By comparison, the ML-estimated lattice thermal conductivity of trigonal Bi₂DyZn₂ (P-3m1) is 3.50 W m⁻¹ K⁻¹.
BSb₂Se    ML-estimated lattice thermal conductivity    13 W/(m K)